The ML-estimated elastic constant C12 of Ca₃Br₅F₁₃ equals 19 gigapascals.

The ML-estimated elastic constant C12 of Mn₀.₇₄Fe₀.₁₈Ni₀.₀₂Mg₀.₀₆Al₂O₄ equals 190 gigapascals.